Values estimated by a neural network for possibly hypothetical materials (not first-principles results).

## Ca6Mg4Be5S15 in P63cm, (11-21) surface, from the bulk band edges
ML-HSE06 results
ionization energy: 5.86 eV

## LiIn4Si2AsS8 (110) in P-1, No. 2, from the bulk band edges
ML-r²SCAN+rVV10 results
ionization energy: 5.61 eV

## LaTb3B9AsO21 in P-1, (012) surface, from the bulk band edges
ML-r²SCAN results
remark: 4f levels left out
ionization energy: 7.05 eV

## Na8HfTaFe4O14 (101) in C2, No. 5, from the bulk band edges
ML-HSE06 results
ionization energy: 4.00 eV

## Ga2TiSe5 in Cmcm, (001) surface, from the bulk band edges
ML-HSE06 results
ionization energy: 5.91 eV

## CaGeO3 in C2/c, (11-1) surface, from the bulk band edges
ML-HSE06 results
ionization energy: 8.12 eV

## NiSn2O3 in Pnma, (100) surface, from the bulk band edges
ML-HSE06 results
ionization energy: 4.96 eV

## Ba3(AsO4)2 in R-3m, (0001) surface, from the bulk band edges
ML-r²SCAN results
ionization energy: 4.88 eV

## Y4O5 (310) in I4cm, No. 108, from the bulk band edges
ML-r²SCAN results
ionization energy: 2.91 eV

## LaRbOSe (001) in Cmme, No. 67, from the bulk band edges
ML-HSE06 results
ionization energy: 3.87 eV

## Ba2GaRuO6 (110) in C2/m, No. 12, from the bulk band edges
ML-HSE06 results
ionization energy: 5.17 eV

## SrLaAgSe2S (001) in Cmcm, No. 63, from the bulk band edges
ML-r²SCAN+rVV10 results
ionization energy: 5.22 eV

## sodium zinc phosphate (112) in P21/c, No. 14, from the bulk band edges
ML-HSE06 results
ionization energy: 8.10 eV

## MgSnO3 in R-3, (10-11) surface, from the bulk band edges
ML-HSE06 results
ionization energy: 8.94 eV

## GaAlH6 (01-12) in R-3, No. 148, from the bulk band edges
ML-HSE06 results
ionization energy: 7.57 eV

## LiSrLuS3 (20-1) in C2/m, No. 12, from the bulk band edges
ML-r²SCAN results
ionization energy: 5.02 eV

## beryllium sulfide (21-30) in P63mc, No. 186, from the bulk band edges
ML-r²SCAN results
ionization energy: 6.61 eV

## Ag2FeSiS4 (110) in I-42m, No. 121, from the bulk band edges
ML-HSE06 results
ionization energy: 6.66 eV

## diphosphorus pentoxide (10-2) in C2/c, No. 15, from the bulk band edges
ML-r²SCAN results
ionization energy: 9.50 eV

## ZnInNO (11-20) in R3m, No. 160, from the bulk band edges
ML-HSE06 results
ionization energy: 5.70 eV

## Co2Mo2Te2O13 (1-10) in P1, No. 1, from the bulk band edges
ML-HSE06 results
ionization energy: 7.90 eV

## Co3V2O7 in Cmc21, (100) surface, from the bulk band edges
ML-r²SCAN+U results
ionization energy: 5.06 eV

## Y11CuGa20O48 (131) in C2, No. 5, from the bulk band edges
ML-r²SCAN results
ionization energy: 6.49 eV

## Zn4Te3S (010) in Pmc21, No. 26, from the bulk band edges
ML-HSE06 results
ionization energy: 5.65 eV

## Zn10InGa3O16 (001) in P2/m, No. 10, from the bulk band edges
ML-r²SCAN results
ionization energy: 6.63 eV

## CsNaWO4·2H2O (101) in P212121, No. 19, from the bulk band edges
ML-r²SCAN results
ionization energy: 6.52 eV

## SrBiSe2F in P4/nmm, (001) surface, from the bulk band edges
ML-r²SCAN+rVV10 results
ionization energy: 5.49 eV

## Co2V3W(PO4)6 in P1, (101) surface, from the bulk band edges
ML-HSE06 results
ionization energy: 6.79 eV

## CoSn3O7 (-111) in P-1, No. 2, from the bulk band edges
ML-r²SCAN results
ionization energy: 6.64 eV

## LiPdCrO4 (001) in P4122, No. 91, from the bulk band edges
ML-r²SCAN+U results
ionization energy: 5.64 eV

## Ca5Sn5Te8S2 (021) in Cmmm, No. 65, from the bulk band edges
ML-HSE06 results
ionization energy: 4.23 eV

## HgZnS2 (101) in I-42d, No. 122, from the bulk band edges
ML-HSE06 results
ionization energy: 6.59 eV